Machine-learning estimates for real and hypothetical materials

amorphous germanium bismuth oxide (Bi/(Ge+Bi) = 0.48) was studied in ML-r2SCAN meta-GGA (remark: a learned potential made the glass), where its total dielectric constant (electronic + ionic) equals 16.

Within ML-r²SCAN+rVV10, zirconyl oxalate (P4/nmm) is found to have a CBM effective mass of 1.5 m_0.

Ta2CoSi2 (C2/m) was studied in ML-r2SCAN meta-GGA, where its Drude plasma frequency equals 2.2 eV.

The (2-1-12) surface of IrLaO6Sb (P312) was studied in ML-r2SCAN meta-GGA, where its r²SCAN adsorption energy of F equals -0.6 eV.

Al0.125Ga0.875Sb/Zn0.75Mg0.25Se on Zn0.5Cd0.5Se(001) was studied in ML-HSE06 with spin–orbit coupling (remark: this method failed a lab check), where its VBO (first layer relative to the second layer) equals 1.9 eV.

Within an ML model of a dielectric-dependent hybrid with spin–orbit coupling, PbTiO3/LaAl0.75In0.25O3 on SrTiO3(001) (remark: this method failed a lab check) is found to have a VBO (first layer relative to the second layer) of 1.3 eV.

a β-(In0.25Ga0.75)2O3/β-Ga2O3 heterostructure, coherently strained to (010)-oriented β-Al0.25Ga1.75O3 was studied in an ML model of a dielectric-dependent hybrid with spin–orbit coupling (remark: this method failed a lab check), where its CBO (second layer relative to the first layer) equals 0.5 eV.

Within ML-r²SCAN and HSE06, F6RhSc (R-3) is found to have an electronic dielectric constant of 2.6.

Within ML-r²SCAN with HSE06's shift, amorphous silicon boron germanium oxide (Si0.77B0.13Ge0.1O1.935) (remark: a learned potential made the glass; this method failed a lab check) is found to have an estimated Tauc optical gap of 6.7 eV.

Within ML-HSE06 with spin–orbit coupling, a GeSn (Sn fraction 0.09375)/GaAs heterostructure, coherently strained to (001)-oriented Ge (remark: this method failed a lab check) is found to have a CBO (second layer relative to the first layer) of 0.1 eV.

Fe2Hf (P6_3/mmc) was studied in ML-DFT (PBEsol), where its intrinsic resistivity at 300 K equals 37 micro-ohm cm.

MnAgAu4 (P4/mmm) was studied in ML-r2SCAN meta-GGA, where its estimated band gap equals 0.0 eV.

CaHf2Sn4 (I4/mmm) was studied in ML-r2SCAN meta-GGA, where its B0 equals 75 GPa.

Within ML-r²SCAN+rVV10, the (010) surface of Ni3Bi2Au3SeN (Cmcm) is found to have an E_vac − EF of 4.6 eV.

Within ML-r2SCAN meta-GGA, amorphous tantalum titanium oxide (Ta0.84Ti0.16O2.42) (remark: a learned potential made the glass) is found to have a total dielectric constant (electronic + ionic) of 20.

Na2LuMoO4(PO4) (Ibca) was studied in ML-r2SCAN meta-GGA, where its formation energy from the elements equals -2.7 eV atom⁻¹.